Estimates, from a fitted model

For each compound: ML-estimated incompressibility [GPa]; ML-estimated Knoop hardness [GPa]; ML-estimated heat of formation [eV per atom]; ML-estimated mean atomic volume [Å³ per atom]
Rb2NaGaF6: 44.6, 2.10, -3.12, 14.91
Zr<sub>2</sub>CoC: 155, 8.4, -0.64, 15.30
SmEuO<sub>3</sub>: 143, 8.1, -3.64, 14.67
Rb<sub>4</sub>Ge<sub>24</sub>: 53, 3.37, -0.08, 23.7
Ta<sub>0.13</sub>W<sub>0.87</sub>: 294, 6.1, -0.07, 16.05
Cl<sub>2</sub>O<sub>5</sub>: 10.7, 1.05, -0.03, 15.87
Ba<sub>2</sub>LaPb<sub>3</sub>O<sub>7</sub>: 58, 3.63, -2.22, 19.22
FeC<sub>3</sub>: 190, 18.0, 0.31, 8.57
Ho<sub>3</sub>Se<sub>4</sub>: 76, 2.95, -2.10, 24.5
La<sub>2</sub>Ge<sub>2</sub>Co<sub>5</sub>: 96, 6.0, -0.46, 16.71
Cd2TiSe4 (Fd-3m): 55, 1.98, -0.87, 24.7
Ca2YReO6: 150, 9.7, -2.95, 12.79
Ag<sub>3</sub>P: 81, 1.87, 0.03, 17.45
NiO<sub>2</sub> (Pnnm, no. 58): 126, 12.4, -0.76, 9.32
CS (F-43m, no. 216): 7.2, 1.75, 0.49, 23.8
Rh<sub>3</sub>C (Pnma, no. 62): 264, 6.1, 0.00, 11.91
CaYbSi<sub>4</sub>N<sub>7</sub>: 181, 20.3, -1.53, 11.22
NiGa<sub>2</sub>(SiO<sub>4</sub>)<sub>2</sub>: 112, 10.3, -2.50, 11.74
Dy<sub>3</sub>Br<sub>5</sub>O<sub>6</sub>: 40.8, 2.40, -2.30, 20.8
YbMn<sub>2</sub>As<sub>2</sub>: 55, 4.17, -0.81, 21.4
Gd<sub>2</sub>CsFeO<sub>6</sub>: 86, 6.8, -2.68, 15.21
As<sub>0.03</sub>Co<sub>0.97</sub>: 183, 2.22, 0.00, 11.23
Al<sub>2</sub>Hg<sub>3</sub>Cd<sub>13</sub>Se<sub>4</sub>S<sub>15</sub>: 57, 1.43, -0.73, 24.8
Ba0.42Cd4Sn7.6Sb4.4 (Im-3): 47.8, 1.64, -0.12, 28.0